Compound, Symmetry, Method, Estimated bandgap energy [eV]
B6 H10 N6, C2/c, ML-r²SCAN+rVV10, 4.91